Compound	Space group	Method	ρ0λ along the best axis [×10⁻¹⁶ Ω m²]
BaAuSn4	Cmcm	ML-DFT (r2SCAN)	15.4
CaAuAl4	Cmcm	ML-DFT (r2SCAN)	14.9
Sr6PtGa	P-31c	ML-DFT (r2SCAN)	42.7
ReZn6	Cmcm	ML-DFT (r2SCAN)	15.6
TaMo2C2	P-3m1	ML-DFT (r2SCAN)	8.8
Sr4ScPt3Rh	P4/mnc	ML-DFT (r2SCAN)	31.7
ordered LaIr2Ge1.5Si0.5	P-4m2	ML-DFT (r2SCAN)	12.4
Ni6VW2	C2/m	ML-DFT (r2SCAN)	9.6
SrCu2Ga	Cmcm	ML-DFT (r2SCAN)	10.7
Ca3La3GaCo8Mo3	R32	ML-DFT (r2SCAN)	30.2
SrRhB4	Pbam	ML-DFT (r2SCAN)	25.0
MgLa2Sn9	P4/mmm	ML-DFT (r2SCAN)	13.0
HfTaSnP	P-3m1	ML-DFT (r2SCAN)	21.1
Ca4Mn2O	I41/amd	ML-DFT (r2SCAN)	38.6
La4Zn13	C2/m	ML-DFT (r2SCAN)	18.6
Ca3Co3Ga	Cmcm	ML-DFT (r2SCAN)	17.9
Sr3Al2Sb2	Immm	ML-DFT (r2SCAN)	25.9
CaLaPd4V4	P4/mmm	ML-DFT (r2SCAN)	15.9
Gd2AuIn6Si4	R-3m	ML-DFT (r2SCAN)	20.3
Mn2Zn3Cu	P-3m1	ML-DFT (r2SCAN)	12.1
Nb4C2AsS	P-6m2	ML-DFT (r2SCAN)	11.8
Mn8Ga2Al7Sn	Cmcm	ML-DFT (r2SCAN)	15.4
YSc21Si7Ge	R-3m	ML-r2SCAN+rVV10	32.1
Hf2Ti8Cd4CoN9	P1	ML-DFT (r2SCAN)	18.8
MgFeRh2Se	P4/mmm	ML-DFT (r2SCAN)	24.1
MgIn6Ni2	Immm	ML-DFT (r2SCAN)	12.3
Fe2Pd6Ga	C2/m	ML-DFT (r2SCAN)	11.8
W3Fe2Ir3	C2/m	ML-DFT (r2SCAN)	10.4
CuNiRh28Au7	P2/m	ML-DFT (r2SCAN)	6.69
LaPd3Ga	Imma	ML-DFT (r2SCAN)	17.4
Y2TiO3Ge4	P-4m2	ML-DFT (r2SCAN)	17.2
Ba4In3Ni	Pmm2	ML-DFT (r2SCAN)	23.1